Estimated by a model fitted to DFT

At the ML-r2SCAN+rVV10 level, β-ThCl<sub>4</sub> (101) on cubic SrZrO<sub>3</sub> (110) shows a work of separation W<sub>sep</sub> of 1.2 J m-2.

At the ML-r2SCAN+rVV10 level, Cmcm NaAlF4(010) on Ia-3 Lu2O3(110) shows a work of separation W<sub>sep</sub> of 1.3 J m-2.

At the ML-r2SCAN+rVV10 level, cubic InP (110) on cubic Lu<sub>2</sub>Ti<sub>2</sub>O<sub>7</sub> (110) shows a work of separation W<sub>sep</sub> of 0.6 J m-2.

At the ML-r2SCAN+rVV10 level, Ga (010) deposited on Ti-terminated Ti<sub>3</sub>SiC<sub>2</sub> (0001) (remark: this method has passed no lab check, and failed one on pairs that react) shows a work of separation W<sub>sep</sub> of 3.7 J m-2.

According to ML-r2SCAN+rVV10, cubic Sc<sub>4</sub>C<sub>3</sub> (100) on cubic Rb<sub>2</sub>TeCl<sub>6</sub> (100) has a work of separation W<sub>sep</sub> of 0.9 J m-2.

At the ML-r2SCAN+rVV10 level, Fddd InOF(100) on I-42d CuGaSe2(110) shows a work of separation W<sub>sep</sub> of 1 J m-2.

According to ML-r2SCAN+rVV10, hexagonal ZrB<sub>2</sub> (11-20) on M'-GdTaO<sub>4</sub> (001) (remark: this method failed a lab check: work of separation) has a work of separation W<sub>sep</sub> of 1.8 J m-2.

According to ML-r2SCAN+rVV10, Aem2 Ta3S2(010) on Cmcm ScGe2(021) has a work of separation W<sub>sep</sub> of 0.6 J m-2.

At the ML-r2SCAN+rVV10 level, Ir(111) on GeO2(101) (rutile structure) (remark: this method failed a lab check: a work of adhesion's change between two substrates) shows a work of separation W<sub>sep</sub> of 1.5 J m-2.

At the ML-r2SCAN+rVV10 level, cubic Co<sub>2</sub>MnSi (111) on hexagonal Ru (10-10) shows a work of separation W<sub>sep</sub> of 4.8 J m-2.

At the ML-r2SCAN+rVV10 level, Cmc21 WP2(010) on Fm-3m NbN(100) shows a work of separation W<sub>sep</sub> of 1.9 J m-2.

According to ML-r2SCAN+rVV10, tetragonal Ti<sub>2</sub>N (111) on monazite-type LaVO<sub>4</sub> (010) (remark: this method failed a lab check: work of separation) has a work of separation W<sub>sep</sub> of 2.5 J m-2.

At the ML-r2SCAN+rVV10 level, CoAl (110) deposited on AlN (10−10) (remark: this method failed its lab check) shows a work of separation W<sub>sep</sub> of 2.3 J m-2.

At the ML-r2SCAN+rVV10 level, tetragonal NbPd<sub>3</sub> (001) on tetragonal CrO<sub>2</sub> (100) shows a work of separation W<sub>sep</sub> of 3.1 J m-2.

According to ML-r2SCAN+rVV10, α-Ta (111) on monoclinic GaTe (20-1) (remark: this method failed a lab check: work of separation) has a work of separation W<sub>sep</sub> of 1.7 J m-2.

According to ML-r2SCAN+rVV10, Pm-3m ScPd3(100) on Fd-3m LaMg2(100) has a work of separation W<sub>sep</sub> of 3.1 J m-2.